Estimates for ideal, clean interfaces

ML-r²SCAN+rVV10 gives P-4m2 Ga2AsP (112) [zincblende (110)] on Cc Ga2Se3 (010) a work of separation of 1.32 J/m².
ML-r²SCAN+rVV10 gives Fd-3m SrPd2 (110) on Pnnm RuSb2 (110) (remark: this method failed a lab check: work of separation) a work of separation of 2.15 J/m².
ML-r²SCAN+rVV10 predicts that Fm-3m ZrC(100) on P213 RuGe(100) (remark: this method failed a lab check: work of separation) has a work of separation of 3.19 J/m².
ML-r²SCAN+rVV10 predicts that P63/mmc Ti3Al (0001) on P21/m ZrTe3 (001) has a work of separation of 1.86 J/m².
ML-r²SCAN+rVV10 predicts that Fm-3m LaH2 (111) on Pm-3m SrMg (110) has a work of separation of 1.01 J/m².
ML-r²SCAN+rVV10 predicts that Pm-3n Nb3Sn (110) on Fd-3m Bi2Ru2O7 (110) has a work of separation of 5.07 J/m².
ML-r²SCAN+rVV10 predicts that TiN(001) on TeO2(101) (paratellurite structure) (remark: this method failed a lab check: a work of adhesion's change between two substrates) has a work of separation of 0.82 J/m².
ML-r²SCAN+rVV10 gives Pnnm NiSb2 (010) on P42/m PdS (101) (remark: this method failed a lab check: work of separation) a work of separation of 1.28 J/m².
ML-r²SCAN+rVV10 predicts that P-3m1 CaO2H2(0001) on Cmcm CaSO4(100) has a work of separation of 0.36 J/m².
ML-r²SCAN+rVV10 gives Fm-3m YB12 (111) on P42/mnm GeO2 (101) (remark: this method failed a lab check: work of separation) a work of separation of 3.25 J/m².
ML-r²SCAN+rVV10 predicts that P63/mmc Cr2AlC(10-10) on P63/mmc PtSn(10-11) has a work of separation of 2.16 J/m².
ML-r²SCAN+rVV10 predicts that C2/m Ni3Sn4 (100) on P-3m1 CaMg2Sb2 (0001) (remark: this method failed a lab check: work of separation) has a work of separation of 1.65 J/m².